Machine-learning estimates for materials that may not exist (not simulated directly).

ML-r²SCAN+rVV10 predicts that Sb4SiTe7 in P-3m1 (T = 300 K) has a κ_L (isotopically pure) of 1.23 W m⁻¹ K⁻¹.

ML-rev-vdW-DF2 predicts that intermetallic BaAl2 in P-3m1 has a formation energy per atom of -0.22 eV atom⁻¹.